Approximate values: calculated results with some random noise added.

[approximate hybrid DFT (HSE06)] The transition level below conduction band (-1/-2) for antisite Si on the Hf sublattice neighboring an Al dopant on a Si site in hafnon (HfSiO4) (remark: Al_Si–Si_Hf can rearrange into a lower defect) is 1.88 eV.
With exchange and correlation described by approximate hybrid DFT (HSE06), the transition level above valence band (+5/+3) for a S dopant on an O site neighboring a Na dopant on a Zn site in B4 ZnO (remark: Na_Zn–S_O(+5) can rearrange into a lower defect; the host may rearrange around Na_Zn–S_O(+5); Na_Zn–S_O(+5) may not be converged) is about 1.1 eV.
Our approximate HSE06 (Ansatz, unrelaxed) estimate of the segregation energy from the bulk for P substituting for Ge in an amorphous Ti0.33(Si,Ge)0.67 contact film on Si0.5Ge0.5 (sample 3, site 3, 4 Ti and 2 Si neighbors) is -1.0 eV.
Modelling the GaP0.5625As0.4375/AlP0.875As0.125 interface, strained to GaAs0.4375P0.5625 (001) with approximate HSE06 + SOC, one finds that the electron barrier from the first layer into the second is -0.62 eV.
Property: migration barrier (in all three dimensions); system: Sn interstitial migration in rhombohedral LaAlO3 (q = +4) (remark: In r2SCAN a form with the displaced host atom further from the guest, or the host further rearranged, lies up to 0.5 eV below the lowest compact form); approximate DFT (r2SCAN) value: 3.00 eV.
In this work, the migration barrier (in all three dimensions) for Sb interstitial migration in cuprite Cu2O (q = +1) (remark: The lowest form's or the saddle's largest moves, in the smaller cell and then in HSE06, add up to over 0.8 Å, so HSE06's value is less sure; In HSE06, in the smaller cell, the end of a hop relaxed to below the form that HSE06's barrier counts from, so that barrier may be too low by about 0.2 eV) at the approximate DFT (r2SCAN) level is about 0.8 eV.
Going by approximate DFT (r2SCAN), the metastable transition level above valence band (+2/+1) for a vacant O site neighboring a Sn dopant on a Si site in α-quartz SiO2 (P3_221) (remark: Sn_Si–v_O(+2) may not be converged) should be 1.16 eV.
The approximate r²SCAN (VASP, relaxed) data give the shift of the electron barrier for Sb for Ge in plane 3 (site 4, with 4 Si as neighbours) at a contact of amorphous Ni0.50(Si,Ge)0.50 on Si0.5Ge0.5, sample 2 as -0.53 eV.
The short answer is that the approximate r²SCAN+rVV10 work of separation for P3_121 selenium(10-10)/R-3 CaSnF6(01-12) is 0.49 J/m².
We consider the Fm-3m lead selenide (110)/F-43m indium arsenide (110) heterointerface, for which the approximate r²SCAN+rVV10 with HSE06 band edges conduction offset (film less substrate) is 0.04 eV.
Approximate PBE0 binding energy (positive if they attract) (F_i(0) + H_i(+1) → F_i–H_i(+1)) for an interstitial H atom neighboring an interstitial F atom in bixbyite In2O3 (Ia-3) (remark: F_i can rearrange into a lower defect): about 0.0 eV.
The approximate DFT (r2SCAN) functional places the segregation energy (from the interior of Al0.25Ga0.75As) for the O-on-As substitutional defect at the interface of Al0.25Ga0.75As on (001)-oriented GaAs (areal density 1.56 × 10¹⁴ cm⁻²) at about -0.09 eV.
Property: top of the highest hop in which the guest moves; system: diffusion of the Na_{Zn}-Va_{Zn} complex in zinc-blende ZnS (q = -3) (remark: The guest and the vacancy have formal charges of one sign, so they may repel, and be kept together only by the definition; In r2SCAN a form with the empty site further from the guest, or the host further rearranged, lies up to 0.3 eV below the lowest compact form; The r2SCAN search in 216 sites also met a path whose top is at only about 0.9 eV); approximate DFT (r2SCAN) value: 0.30 eV.
Based on approximate DFT (r2SCAN), the binding energy (positive if they attract) (N_O(+2) + H_i(+1) → N_O–H_i(+3)) for an interstitial H atom neighboring a N dopant on an O site in bixbyite Sc2O3 is estimated at about -0.21 eV.
